tetragonal ZnTl3Cl5 in I4/mcm was studied in ML-DFT-HSE06, where its predicted band gap equals 4.15 eV.
Within ML-DD-RSH-CAM with spin-orbit coupling, monoclinic In3TlS5 in C2/m is found to have a predicted band gap of 2.80 eV.
Within ML-DFT-HSE06, Ca2Ga2Te2S3 in P-3m1 is found to have a predicted band gap of 2.02 eV.
cubic Tl2Ta3O9SF3 in P2_13 was studied in ML-DFT-HSE06, where its predicted band gap equals 5.39 eV.